Formula  Space group  Theory  Result
Sc6Ge2AsN  Pm-3m, No. 221  ML-r2SCAN  ħω_p (r²SCAN) 3.50 eV
Hf2GeSiSe2  P-4m2  ML-PBEsol  K0 118 GPa